Estimates from a network trained on simulations for known or invented materials

Calculations on the In₀.₆₈₇₅Ga₀.₃₁₂₅As₀.₅P₀.₅/Al₀.₇₅Ga₀.₂₅As₀.₉₃₇₅P₀.₀₆₂₅ interface, (001) orientation, at the in-plane lattice constant of In₀.₉₃₇₅Al₀.₀₆₂₅As with ML-HSE06 with spin–orbit coupling (remark: this method failed a lab check) yield an electron barrier from the first layer into the second of 0.55 eV.
Calculations on the AlGaP (Al fraction 0.8125)/AlGaAs (Al fraction 0.1875) interface, (001) orientation, at the in-plane lattice constant of InP with ML-HSE06 with spin–orbit coupling (remark: this method failed a lab check) yield an electron barrier from the first layer into the second of 0.09 eV.